Surrogate-model predictions for possibly hypothetical materials:

| Crystal | Theory | Remark | Formation energy per atom [eV per atom] |
|---|---|---|---|
| amorphous Zr0.73Sc0.27O1.87 | ML-r2SCAN+rVV10 | a learned potential made the glass | -3.71 |
| amorphous Se0.45As0.33Te0.16S0.06 | ML-r2SCAN+rVV10 | a learned potential made the glass | 0.01 |
| amorphous lanthanum silicon oxynitride (La0.75Si0.25O0.762N0.575) | ML-r2SCAN+rVV10 | a learned potential made the glass | -2.64 |
| amorphous Ge27La9Se56Te8 | ML-r2SCAN+rVV10 | a learned potential made the glass | -0.38 |
| amorphous Hf0.76Y0.24O1.88 | ML-r2SCAN+rVV10 | a learned potential made the glass | -3.77 |
| amorphous Si0.96Y0.04O1.98 | ML-r2SCAN+rVV10 | a learned potential made the glass | -3.00 |
| amorphous silicon yttrium aluminum oxynitride (Si0.44Y0.31Al0.25O0.878N0.561) | ML-r2SCAN+rVV10 | a learned potential made the glass | -2.54 |
| amorphous W0.88Ti0.06Si0.06 (ρ = 2.609 g/cm³) | ML-r2SCAN+rVV10 | a learned potential made the glass | 0.53 |
| amorphous Se0.58Ge0.21Te0.11S0.1 | ML-r2SCAN+rVV10 | a learned potential made the glass | -0.11 |
| amorphous Zr0.69Y0.18Nb0.13O1.98 | ML-r2SCAN+rVV10 | a learned potential made the glass | -3.60 |
| amorphous Ge0.49Te0.38Se0.13 | ML-r2SCAN+rVV10 | a learned potential made the glass | 0.02 |
| amorphous Ga79Ta7B10Fe4 | ML-r2SCAN meta-GGA | a learned potential made the glass | 0.11 |
| amorphous Mo0.49Co0.27Ti0.24 | ML-r2SCAN meta-GGA | a learned potential made the glass | 0.13 |
| amorphous Ge33Sb12Se27Te28 | ML-r2SCAN+rVV10 | a learned potential made the glass | -0.05 |
| amorphous Ni0.48Zr0.45B0.07 | ML-r2SCAN meta-GGA | a learned potential made the glass | -0.31 |
| amorphous Zr52B38Ti10 oxynitride with 50% N | ML-r2SCAN+rVV10 | a learned potential made the glass | -2.26 |
| amorphous Si81Hf19 oxide | ML-r2SCAN+rVV10 | a learned potential made the glass | -3.08 |
| amorphous Fe0.38Ni0.27Co0.23P0.12 | ML-r2SCAN meta-GGA | a learned potential made the glass | -0.07 |
| amorphous hafnium zirconium aluminum oxynitride (Hf0.47Zr0.44Al0.09O1.702N0.168) | ML-r2SCAN+rVV10 | a learned potential made the glass | -3.46 |
| amorphous Zr0.42Ti0.27La0.22Sr0.09O1.8 | ML-r2SCAN+rVV10 | a learned potential made the glass | -3.61 |
| amorphous Al0.4Hf0.35La0.25O1.68 | ML-r2SCAN+rVV10 | a learned potential made the glass | -3.57 |
| amorphous silicon boron oxynitride (Si0.51B0.49O0.702N0.702) | ML-r2SCAN+rVV10 | a learned potential made the glass | -1.78 |
| amorphous Zr0.76W0.24O2.24 | ML-r2SCAN+rVV10 | a learned potential made the glass | -3.23 |
| amorphous Se0.81As0.16Ge0.03 | ML-r2SCAN+rVV10 | a learned potential made the glass | 0.02 |
| amorphous Co0.66B0.25W0.09 | ML-r2SCAN meta-GGA | a learned potential made the glass | 0.05 |
| amorphous Nb0.49Ti0.38Sc0.08Zr0.05O2.21 | ML-r2SCAN+rVV10 | a learned potential made the glass | -3.11 |
| amorphous Al0.66Ge0.34O1.67 | ML-r2SCAN+rVV10 | a learned potential made the glass | -2.65 |
| amorphous Ni0.71Al0.16Si0.13 | ML-r2SCAN meta-GGA | a learned potential made the glass | -0.33 |
| amorphous S28Se72 | ML-r2SCAN+rVV10 | a learned potential made the glass | 0.10 |
| amorphous Fe0.73Hf0.15B0.12 | ML-r2SCAN meta-GGA | a learned potential made the glass | 0.01 |
| amorphous silicon barium oxynitride (Si0.89Ba0.11O1.398N0.328) | ML-r2SCAN+rVV10 | a learned potential made the glass | -2.60 |
| amorphous S0.42Te0.33Ge0.25 | ML-r2SCAN+rVV10 | a learned potential made the glass | -0.13 |